Calculated results with some random noise added

Crystal, Symmetry, System, Theory, Remark, Result
monoclinic HfO2, P21/c, complex of Sr on the Hf site and a H_i interstitial, approximate HSE06, -, "energy lowering upon pairing, Sr_Hf(-2) + H_i(-1) → Sr_Hf–H_i(-3) -0.43 eV"
zinc-blende InP, -, Be on In's site next to Cd on In's site, approximate HSE06, the host may rearrange around Be_In–Cd_In(0), energy of the 0/-2 transition above the valence band top 0.36 eV